Rough figures, taken from calculations and perturbed at random.

The approximate PBE0 number for the binding energy (positive means attraction) for (Mg_Sc–N_O)^{3+} from Mg_Sc^{1-} + N_O^{4+} of the nitrogen–magnesium complex (N_O–Mg_Sc) in cubic scandium(III) oxide is about 1.50 eV.
The predicted metastable (2−/1−) CTL above the VBM for the nitrogen–fluorine complex (N_O–F_O) in hexagonal lanthanum(III) oxide, using approximate r²SCAN, is 3.99 eV.
The approximate PBE0 number for the binding energy (positive means attraction) for (H_i–O_i)^{2+} from H_i^{1+} + O_i^{1+} of the oxygen–hydrogen complex (O_i–H_i) in indium gallium zinc oxide (InGaZnO4) (#10, atomically ordered alloy) is about -0.34 eV.
The predicted unrelaxed work of separation W_sep for the Td-WTe2/ML ZrS3 contact, using approximate r2SCAN+rVV10, is 0.3 J/m2.
The approximate r2SCAN+rVV10 with HSE06 band edges valence band offset of the bottom layer with respect to the top layer for a bilayer with GeBi2Te4 on top of WSi2N4 (remark: this method failed a lab check: barrier for holes) is about -0.52 eV.
Property: lowest energy found at a separation of 4.37 Å relative to the nearest-neighbor pair (charge state -2); system: C on N's site next to Zn on Al's site in wurtzite AlN (P63mc); approximate r²SCAN value: about -0.2 eV.
The approximate r²SCAN impurity segregation energy (interface minus bulk GaAs) for interfacial B occupying Al or Ga lattice sites in the Al0.25Ga0.75As/GaAs(001) heterostructure (0.78×10¹⁴/cm²) is 0.02 eV.
For a system consisting of diffusion of interstitial chlorine in zincblende zinc telluride (q = +1) (remark: The final single points moved r2SCAN's barrier by -0.15 eV, so it depends on the k-points, or on which electronic state a run finds), the approximate HSE E_m (3D) is 0.77 eV.
The short answer is that the approximate HSE binding energy (positive means attraction) for neutral pair from neutral constituents for the hafnium–carbon complex (Hf_Al–C_Al) in alpha-aluminium oxide (#167) (remark: C_Al–Hf_Al(0) has rearranged away from the named sites) is 4.14 eV.
If approximate HSE is used for vacancy-mediated fluorine diffusion on the oxygen sublattice in wurtzite beryllia (q = +3) (remark: The guest and the vacancy have formal charges of one sign, so they may repel, and be kept together only by the definition), the resulting highest transition state energy for dopant hopping is about 0.4 eV.
